These calculated values have been blurred a little, so none is exact

When the (N_O + V_O) complex in monoclinic hafnium dioxide in P21/c, #14 is calculated with approximate HSE06 (remark: the host may rearrange around N_O–v_O(+7); N_O–v_O(+7) may not be converged; N_O(+5) may not be converged), the association energy (N_O^••••• + V_O^•• ⇌ (N_O-V_O)^•••••••, energy released on pairing) is -1.23 eV.

We ran approximate HSE06 on the (N_O + V_O) complex in cubic yttrium(III) oxide in Ia-3, #206 (remark: N_O–v_O(+6) has rearranged away from the named sites; N_O–v_O(+6) may not be converged; N_O–v_O(+5) may not be converged) and found that its charge-state transition level (+5/+6) under the CBM is 5.02 eV.

When migration of the N interstitial in bixbyite scandium(III) oxide (3- charge state) is calculated with approximate r2SCAN (remark: In r2SCAN a form with the displaced host atom further from the guest, or the host further rearranged, lies up to 0.3 eV below the lowest compact form), the energy barrier for three-dimensional migration is 2.58 eV.

When migration of the Ta interstitial in fluorite-type calcium difluoride (2+ charge state, unpaired electrons: 1) is calculated with approximate r2SCAN, the energy barrier for three-dimensional migration is 2.62 eV.

When the (C_S + O_S) complex in 2H-tungsten disulphide in P63/mmc, #194 is calculated with approximate HSE06 (remark: C_S–O_S(-1) has its parts in two layers), the association energy (Fermi energy at mid-gap, energy released on pairing) is -0.26 eV.

We ran approximate HSE06 on the (Al_In + N_O) complex in bixbyite indium sesquioxide in Ia-3, #206 (remark: the host may rearrange around Al_In–N_O(+5); Al_In–N_O(+5) may not be converged) and found that its association energy (Al_In^• + N_O^•••• ⇌ (Al_In-N_O)^•••••, energy released on pairing) is 0.77 eV.

We ran approximate HSE06 on the (Zn_Ga + Zn_Ga) complex in zinc-blende gallium(III) antimonide and found that its association energy (neutral pair from neutral constituents, energy released on pairing) is 0.41 eV.

When the (Sc_Ga + Ga_i) complex in wurtzite gallium(III) nitride is calculated with approximate HSE06 (remark: the host may rearrange around Sc_Ga–Ga_i(-1)), the association energy (Sc_Ga^× + Ga_i^• + 2 e⁻ ⇌ (Sc_Ga-Ga_i)′, energy released on pairing) is 0.8 eV.

We ran approximate HSE06 on the (Si_Al + Ti_Al) complex in wurtzite aluminium nitride in P63mc, #186 and found that its association energy (Si_Al^• + Ti_Al^• ⇌ (Si_Al-Ti_Al)^••, energy released on pairing) is -0.42 eV.

We ran approximate HSE06 on C on O's site next to Zr on Si's site in α-quartz SiO2 in P3221 (remark: C_O–Zr_Si(+4) has rearranged away from the named sites; C_O–Zr_Si(+4) may not be converged; the host may rearrange around C_O–Zr_Si(+4); a lower state of C_O–Zr_Si(+4) may be missing) and found that its association energy (C_O^•• + Zr_Si^× + 2 h⁺ ⇌ (C_O-Zr_Si)^••••, energy released on pairing) is 2.3 eV.

When the (Au_Si + C_i) complex in diamond cubic elemental silicon is calculated with approximate HSE06 (remark: Au_Si–C_i(-1) can rearrange into a lower defect; Au_Si–C_i can rearrange into a lower defect), the charge-state transition level (-1/0) referenced to the VBM is 1.06 eV.

When Ge on Si's site next to Si on C's site in 4H-SiC in P63mc is calculated with approximate HSE06 (remark: Ge_Si–Si_C(0) can rearrange into a lower defect), the association energy (Ge_Si^× + Si_C^× ⇌ (Ge_Si-Si_C)^×, energy released on pairing) is 0.16 eV.

When the (Nb_Sn + Zn_Sn) complex in cassiterite (stannic oxide) is calculated with approximate HSE06, the charge-state transition level (0/+1) referenced to the VBM is 0.38 eV.

When the (O_As + Si_As) complex in ZB gallium(III) arsenide is calculated with approximate HSE06, the association energy (Fermi energy at the valence band edge, energy released on pairing) is 0.08 eV.

We ran approximate HSE06 on the (Al_Ti + H_i) complex in antiferrodistortive strontium titanium oxide (remark: sensitive to the host's soft mode; the perfect host can distort, which the reference lacks) and found that its association energy (neutral pair from neutral constituents, energy released on pairing) is 3.36 eV.

When the (F_O + V_La) complex in rhombohedral perovskite lanthanum aluminum oxide is calculated with approximate HSE06, the association energy (neutral pair from neutral constituents, energy released on pairing) is 4.79 eV.

When the (Na_Mg + V_Mg) complex in B1 magnesia is calculated with approximate HSE06, the charge-state transition level (0/+1) under the CBM is 6.11 eV.

We ran approximate HSE06 on As migration by the interstitial mechanism in InGaZnO4 in P2/m (ordered crystalline, charge +3) and found that its migration energy (Em) parallel to [0 1 0] is 1.22 eV.

We ran approximate r2SCAN on Zr migration by the interstitial mechanism in YOF in R-3m (rhombohedral, charge +2, unpaired electrons: 2) (remark: In r2SCAN the search met a form with two or more host atoms on other elements' sites, 4.4 eV under the path's top; If the spin changes on the way, to 0 unpaired electrons, the barrier in r2SCAN could be as low as 4.44 eV; If the spin changes on the way, to 0 unpaired electrons, the barrier in HSE06 could be as low as 4.43 eV) and found that its barrier to migration along the (0 0 1) plane is 5.31 eV.

We ran approximate HSE06 on the (Si_Al + Si_Al) complex in θ-aluminium oxide and found that its charge-state transition level (-2/0) referenced to the VBM is 6.2 eV.

When Te on P's site next to a vacancy of Ga in zinc-blende GaP in F-43m is calculated with approximate HSE06 (remark: v_Ga can rearrange into a lower defect), the association energy (Te_P^• + V_Ga′′′ ⇌ (Te_P-V_Ga)′′, energy released on pairing) is 1.9 eV.

We ran approximate HSE06 on the (Sr_Hf + W_Hf) complex in ordered Hf0.5Zr0.5O2 in Pc, #7 (alloy in an ordered configuration) and found that its charge-state transition level (-1/0) under the CBM is 2 eV.

When the (V_O + V_O) complex in zircon-type ZrSiO4 is calculated with approximate HSE06, the charge-state transition level (-2/0) referenced to the VBM is 5.78 eV.

When the point defect O_N in beta-trisilicon tetranitride is calculated with approximate HSE06 (remark: the host may rearrange around O_N(-1); the host may rearrange around O_N(-3); some electrons of O_N(-3) may be the host's own), the charge-state transition level (-3/-1) referenced to the VBM is 5.42 eV.

When vacancy-mediated vanadium diffusion on the Al sublattice in fcc aluminium is calculated with approximate r2SCAN, the energy barrier for three-dimensional migration is 2.14 eV.

We ran approximate r2SCAN on C migration by the vacancy mechanism in TiN in Fm-3m (rock-salt, on N's site, paired with a vacancy of N) and found that its energy barrier for three-dimensional migration is 4.76 eV.

When N on O's site next to Ti on Hf's site in HfSiO4 in I41/amd is calculated with approximate HSE06, the association energy (N_O′ + Ti_Hf′ ⇌ (N_O-Ti_Hf)′′, energy released on pairing) is -0.13 eV.

When In migration by the interstitial mechanism in ZnS in F-43m (zinc-blende, charge +1) is calculated with approximate HSE06, the energy barrier for three-dimensional migration is 0.32 eV.

When In on Ga's site next to N on O's site in beta-Ga2O3 in C2/m is calculated with approximate HSE06, the charge-state transition level (0/+1) referenced to the VBM is 1.5 eV.

We ran approximate HSE06 on the (C_Si + Sb_Si) complex in zinc-blende Si0.5Ge0.5 (alloy in an ordered configuration) (remark: C_Si–Sb_Si(+1) can rearrange into a lower defect; C_Si(0) can rearrange into a lower defect) and found that its association energy (neutral pair from neutral constituents, energy released on pairing) is 0.29 eV.

When F migration by the interstitial mechanism in NiSi2 in Fm-3m (fluorite-type) is calculated with approximate r2SCAN, the energy barrier for three-dimensional migration is 1.16 eV.

We ran approximate HSE06 on migration of the Cr interstitial in wurtzite beryllia (3+ charge state, unpaired electrons: 3) and found that its barrier to migration along the (0 0 1) plane is 1.97 eV.